Surrogate-model predictions

surrogate HSE06 run on cubic ZnS, selenium–hafnium complex (SeS–HfZn) (remark: shallow levels aren't counted) finished: E(2+/+) - E_VBM = 2.4 eV
surrogate HSE06 run on monoclinic HfO2 (space group P21/c), sodium–tantalum complex (Na_{i}–Ta_{Hf}) (remark: shallow levels aren't counted) finished: E(0/-) - E_VBM = 5.62 eV
estimated HSE06 run on InGaZnO4 (space group P2/m), tungsten–iodine complex (WIn–IO), ordered alloy (remark: shallow levels aren't counted) finished: E(3+/2+) - E_VBM = 2.15 eV
ML-estimated HSE06 run on baddeleyite (ZrO2), lithium–tantalum complex (Li_{i}–Ta_{Zr}) (remark: shallow levels aren't counted) finished: E(2+/+) - E_VBM = 4.33 eV
surrogate HSE06 run on 3C-SiC (space group F-43m), selenium–magnesium complex (SeSi–MgC) (remark: shallow levels aren't counted) finished: E(+/0) - E_VBM = 0.87 eV
ML-HSE06 run on diamond cubic Si, zinc–palladium complex (ZnSi–PdSi) (remark: shallow levels aren't counted) finished: E(0/-) - E_VBM = 0.93 eV
ML-predicted HSE06 run on 2H-AlN, silicon–phosphorus complex (SiAl–PN) (remark: shallow levels aren't counted) finished: E(+/-) - E_VBM = 5.18 eV
surrogate HSE06 run on 2H-WSe2 (space group P63/mmc), Li on W's site next to O on Se's site (remark: shallow levels aren't counted) finished: E(0/-) - E_VBM = 0.31 eV
ML-estimated HSE06 run on rutile SnO2, potassium–arsenic complex (KSn–AsO) (remark: shallow levels aren't counted) finished: E(0/-) - E_VBM = 2.47 eV
ML-predicted HSE06 run on α-quartz SiO2 (space group P3221), hydrogen–chromium complex (H_{i}–Cr_{i}) (remark: shallow levels aren't counted) finished: E(+/0) - E_VBM = 4.64 eV
ML-HSE06 run on wurtzite GaN (space group P63mc), O on N's site next to interstitial C (remark: shallow levels aren't counted) finished: E(3+/2+) - E_VBM = 0.36 eV
estimated HSE06 run on quartz-type GeO2, copper–silicon complex (Cu_{i}–Si_{Ge}) (remark: shallow levels aren't counted) finished: E(2+/+) - E_VBM = 1.27 eV
estimated HSE06 run on cubic BAs (space group F-43m), Cd on B's site next to a vacancy of As (remark: shallow levels aren't counted) finished: E(+/0) - E_VBM = 0.25 eV
ML-HSE06 run on zinc-blende GaP (space group F-43m), vacancy of Ga next to a vacancy of Ga (remark: shallow levels aren't counted) finished: E(3-/4-) - E_VBM = 1.56 eV
ML-estimated HSE06 run on cubic Y2O3, selenium–magnesium complex (SeO–MgY) (remark: shallow levels aren't counted) finished: E(4+/3+) - E_VBM = 0.05 eV
ML-estimated HSE06 run on zinc-blende GaAs (space group F-43m), oxygen–germanium complex (OAs–GeGa) (remark: shallow levels aren't counted) finished: E(2+/0) - E_VBM = 0.33 eV
surrogate HSE06 run on beta-Si3N4, iron–calcium complex (FeSi–CaSi) (remark: shallow levels aren't counted) finished: E(+/0) - E_VBM = 0.32 eV
ML-predicted HSE06 run on hexagonal boron nitride, Be on the B site paired with Zn on the B site (remark: shallow levels aren't counted) finished: E(-/2-) - E_VBM = 3.09 eV
ML-estimated HSE06 run on cubic Sc2O3 (space group Ia-3), Ta on Sc's site next to interstitial C (remark: shallow levels aren't counted) finished: E(4+/3+) - E_VBM = 2.3 eV
ML-HSE06 run on zinc-blende SiGe (space group F-43m), B on Si's site next to Pt on Si's site, an ordered alloy (remark: shallow levels aren't counted) finished: E(-/2-) - E_VBM = 0.82 eV
estimated HSE06 run on bixbyite In2O3 (space group Ia-3), titanium–beryllium complex (TiIn–BeIn) (remark: shallow levels aren't counted) finished: E(2+/+) - E_VBM = 0.64 eV
ML-HSE06 run on wurtzite BeO (space group P63mc), Ag on Be's site next to La on Be's site (remark: shallow levels aren't counted) finished: E(+/0) - E_VBM = 2.26 eV
ML-HSE06 run on wurtzite ZnO, tantalum–carbon complex (TaZn–CZn) (remark: shallow levels aren't counted) finished: E(5+/3+) - E_VBM = 1.15 eV
ML-predicted HSE06 run on C (space group Fd-3m), Mo on C's site next to interstitial C (remark: shallow levels aren't counted) finished: E(0/-) - E_VBM = 4.1 eV